{"compound": "GaN with an amorphous Be₀.₆La₀.₄O₁.₂ overlayer", "method": "ML-r2SCAN with hybrid band edges", "remark": "a learned potential made the glass; this method failed a lab check", "conduction band offset (Be₀.₆La₀.₄O₁.₂ relative to GaN) [eV]": 2.0}
{"compound": "CdO₉Si₃Sr₂", "space_group": "P4/mmm", "method": "ML-DD-RSH-CAM with spin-orbit coupling", "estimated band gap [eV]": 7.5}
{"compound": "Cd (0001)/HfSi₂ (101)", "method": "ML-r2SCAN+rVV10", "remark": "this method failed a lab check", "interfacial cleavage energy [J/m²]": 1.3}
{"compound": "Ac₁₄B₇Ge₃N₂₅", "space_group": "R3", "method": "ML-r2SCAN+rVV10", "estimated band gap [eV]": 2.1}